Machine-learning estimates, not calculations

Compound	Method	Remark	W_sep [J/m²]
AuSn(0001)/BeSe(100) junction	surrogate r²SCAN+rVV10	this method failed a lab check: work of separation	1.13
Nb(111)/Si(110) junction	surrogate r²SCAN+rVV10	this method failed a lab check: work of separation	4.35
Na3OCl(100)/HfSiO4(100) junction	surrogate r²SCAN+rVV10	-	1.21
IrGe(001)/AlGa3N4(010) [wurtzite (11-20)] junction	surrogate r²SCAN+rVV10	this method failed a lab check: work of separation	2.23
Ti3Al(10-10)/CsHgF3(100) junction	surrogate r²SCAN+rVV10	this method failed a lab check: work of separation	4.76
SiGe(110)/NaYS2(10-14) junction	surrogate r²SCAN+rVV10	-	0.65
Cr(110) on Ti-ended Ti2SC(0001) (211 MAX structure)	surrogate r²SCAN+rVV10	this method has passed no lab check, and failed one on pairs that react	4.15
Pd(001)/Nb2C(01−12) stack	surrogate r²SCAN+rVV10	this method has passed no lab check, and failed one on pairs that react	4.17
cubic HfO2(111)/MgV2O6(10-1) junction	surrogate r²SCAN+rVV10	-	0.76
CuAl(11-2)/TiAl3(101) junction	surrogate r²SCAN+rVV10	-	3.08
Ag(111)/SiSe2(100) junction	surrogate r²SCAN+rVV10	this method failed a lab check: work of separation	0.32
SrSn2As2(0001)/As2Te3(001) junction	surrogate r²SCAN+rVV10	this method failed a lab check: work of separation	0.4
R-3 Y6WO12(11-20) on R-3m RbHoO2(10-14)	surrogate r²SCAN+rVV10	-	1.11
Ti(0001)/WB(110) stack	surrogate r²SCAN+rVV10	this method has passed no lab check, and failed one on pairs that react	5.14
Li(110)/WC-terminated W2C(110) stack	surrogate r²SCAN+rVV10	this method has passed no lab check, and failed one on pairs that react	2.72
Ti2InN(0001)/Tm2O2S(0001) junction	surrogate r²SCAN+rVV10	this method failed a lab check: work of separation	2.78
LaSn3(111)/PbI2(0001) junction	surrogate r²SCAN+rVV10	this method failed a lab check: work of separation	0.3
SrGa4O7(100)/Ba3In2O6(001) junction	surrogate r²SCAN+rVV10	-	1.58
TaB2(10-11)/Fe2B(101) junction	surrogate r²SCAN+rVV10	-	3.39
Rb3AuO(100)/BeTe(100) junction	surrogate r²SCAN+rVV10	-	1.18
CaO(100)/CaSO4(001) junction	surrogate r²SCAN+rVV10	-	0.37
PdGe(011)/Ca2PI(0001) junction	surrogate r²SCAN+rVV10	this method failed a lab check: work of separation	0.3
AgMg(110)/C54-type TiSi2(111) stack	surrogate r²SCAN+rVV10	this method has passed no lab check, and failed one on pairs that react	1.61
InOF(101)/LaYO3(001) junction	surrogate r²SCAN+rVV10	-	2.03